Estimates from a network trained on simulations for materials that may not exist (not calculations)

ML-HSE run on zinc chromate(VI) (space group C2/m, no. 12) finished: predicted energy band gap = 3.63 eV
ML-HSE run on francium americium chloride Fr2AmCl6 (space group I-43m, no. 217) finished: predicted energy band gap = 1.72 eV